Predictions of a model fitted to DFT for known or invented materials (not first-principles results):

Crystal & Symmetry & Method & Largest atomic moment [μB] \\
\hline
GdAuC$_{2}$ & Amm2 & ML-r2SCAN & 7 \\
CrSbSe$_{4}$ & C2/m & ML-r2SCAN+rVV10 & 2.8 \\